Neural-network predictions for materials that may not exist (not first-principles results):

Ca15VMo6N23 (space group Pmn21) | ML-r2SCAN | magnitude of the hydrostatic piezoelectric coefficient d_h 5.67 pC/N
Mg2SiSe4 (space group I-42m) | ML-r2SCAN+rVV10 and r2SCAN | magnitude of the hydrostatic piezoelectric coefficient d_h 0.00 pC/N
Mg₂OSe (space group I4̄2d) | ML-r2SCAN | magnitude of the hydrostatic piezoelectric coefficient d_h 0.10 pC/N
Bi₂GeGaO₆ (space group R3) | ML-r2SCAN+U and HSE06 | magnitude of the hydrostatic piezoelectric coefficient d_h 23.66 pC/N
Ca₃C₃Se (space group P6̄m2) | ML-r2SCAN | magnitude of the hydrostatic piezoelectric coefficient d_h 0.12 pC/N
NH₄Zn₂(ScO₃)F₂ (space group R3) | ML-r2SCAN+rVV10 and r2SCAN | magnitude of the hydrostatic piezoelectric coefficient d_h 5.79 pC/N
ordered Sr₀.₅Ca₁.₅Ge (space group Pmc2₁) | ML-r2SCAN | magnitude of the hydrostatic piezoelectric coefficient d_h 1.62 pC/N
TlBa(CO2)3 (space group R3) | ML-r2SCAN | magnitude of the hydrostatic piezoelectric coefficient d_h 1.29 pC/N
Na(NH₃)₂NH₂ (space group C222₁) | ML-r2SCAN+rVV10 and r2SCAN | magnitude of the hydrostatic piezoelectric coefficient d_h 0.05 pC/N
Ag2MnO3 (space group Pnn2) | ML-r2SCAN | magnitude of the hydrostatic piezoelectric coefficient d_h 1.09 pC/N
Na₄MgO₂Se₆ (space group C2) | ML-r2SCAN | magnitude of the hydrostatic piezoelectric coefficient d_h 2.57 pC/N
Mg₂InTaO₆ (space group Pna2₁) | ML-r2SCAN | magnitude of the hydrostatic piezoelectric coefficient d_h 1.99 pC/N